Neural-network predictions for real and hypothetical materials (not first-principles results):

Calculations on N substituting for O (N_{O}) in orthorhombic AgAlO2 with ML-HSE06 (remark: further charges may be stable) yield a (0/−) defect level above the top of the valence band of 1.84 eV.
Calculations on V_{F} migration in TlHg5F11 in C2/m (ion charge: -1, path: the easiest) with ML-HSE06 on a learned potential's paths yield an E_m of 0.38 eV.
With ML-r²SCAN+rVV10, we obtain for a (321)-oriented surface of Ca3PBr3 in Pm-3m an ionisation energy of 4.14 eV.
Calculations on the As–Sb antisite pair in ordered InSb0.5As0.5 in P-4m2 (charge: 0) with ML-r²SCAN+rVV10 yield a swap energy ΔE_swap for two nearby atoms of -0.14 eV.
With ML-r2SCAN, we obtain for a (100)-oriented surface of CdFe2OTe3 in Pmc21 a surface energy per unit area of 0.20 J m-2.
With ML-r²SCAN+rVV10, we obtain for a-PO1.579N0.614 (remark: a learned potential made the glass) an energy of formation from the elements of -1.87 eV atom⁻¹.
With an ML model of the study of adsorption in HSE06+D4 (starting from r²SCAN's structures), we obtain for the (10-10) surface of Be3Ni3H14C12O9 in P31m a ΔE_ads of H (HSE06-D4) of -0.63 eV.
Calculations on AgAlGeO4 in I-4 with ML-r²SCAN+rVV10 yield an E_f of -2.02 eV atom⁻¹.
Calculations on I4/mmm SrO2(001) on Pbam Bi2Al4O9(010) with ML-r²SCAN+rVV10 (remark: this method failed a lab check) yield an interfacial work of separation of 0.32 J m-2.
Calculations on ordered Ag2CdSn0.25Si0.75S4 in I-4m2 with ML-r2SCAN yield a conduction-band effective mass of 0.222 m₀.
With ML-r2SCAN, we obtain for a (001)-oriented surface of Ca2Ni3Si2 in Pmma a DFT-r2SCAN H2O adsorption energy of -0.89 eV.
Calculations on a (20-3)-oriented surface of Mg2ScHf3N6 in C2/m with ML-r2SCAN yield a workfunction of 2.21 eV.